Estimates, from a fitted model

# ML-estimated band gap [eV]; ML-estimated coefficient of thermal conductivity [W/(m K)]; ML-estimated highest zone-centre phonon frequency [cm⁻¹]; ML-estimated melting point T_m [kelvin]
S$_2$SiSr$_2$Te$_2$ | 2.1 0.86 500 1300
Ta$_{0.06}$Mo$_{0.94}$S$_2$ | 1.8 52 470 1600
K1.6Cs0.4CuSnSe4 | 1.5 0.58 260 930
Al$_{0.1}$Ga$_{0.9}$P | 2.3 28.2 420 1600
Cd$_{0.5}$Zn$_{0.5}$S$_{0.6}$Se$_{0.4}$ | 2.5 3.94 320 1500
AsAuO$_4$ | 2.7 7.0 890 770
Cd$_{0.01}$In$_{0.93}$Te$_{0.07}$As$_{0.99}$ | 0.58 6.4 220 1100
Na$_3$AlSb$_2$ | 1.1 1.45 320 910
Li$_{2.76}$Na$_{0.24}$SrMnN$_3$ | 1.2 3.25 830 1300
Mg$_{0.85}$Cd$_{0.15}$O | 5.4 7.3 590 2400
NaNd(AsSe$_3$)$_2$ (P2$_1$/c) | 1.4 0.65 280 900
K$_4$MoO$_5$ (P$\bar{1}$) | 3.4 1.49 790 1100
Ba$_{0.4}$Ca$_{0.6}$ReH$_9$ | 3.7 2.20 2000 660
Zn(BSe$_2$)$_2$ | 3.1 6.3 640 1200
YbHS | 1.6 3.18 1000 1400
Yb3Bi5O12 | 3.1 2.02 650 1600
Pb0.5Mo0.5SeO4 | 3.2 1.14 950 900
Rb$_2$SeI$_6$ (P4/mnc) | 1.3 0.460 190 690
Cs$_2$KYI$_6$ | 3.8 0.479 170 970
TiAsO$_4$ | 2.8 3.14 940 1300
Sn3AsO4F3 (R3) | 3.5 1.40 850 800
H$_{0.35}$Co$_{0.9}$Mn$_{0.1}$O$_2$ | 1.3 5.7 1500 1200
CsTbTeS (P2$_1$/c) | 2.6 1.20 240 1600
ZnCrAgTe3 | 0.37 0.76 230 1100
Li$_{0.5}$Zn$_{0.5}$Ge$_{1.57}$Ga$_{0.43}$N$_3$ | 3.4 11.7 850 1700
PrHgGeS$_4$ | 2.6 0.77 400 1200
BaAlCoTe4 | 1.0 0.79 340 1300
Na2ZnSi2Se6 | 3.0 0.93 490 930
SrFe2CuO5 | 1.7 3.78 710 1600
Mn0.07Zn0.93S | 3.5 7.4 340 1700
ZrPbSe$_3$ (Pnma) | 1.0 0.88 230 1300
Cu$_{1.824}$Zn$_{0.096}$O$_{0.99}$N$_{0.09}$ | 2.1 1.96 730 1200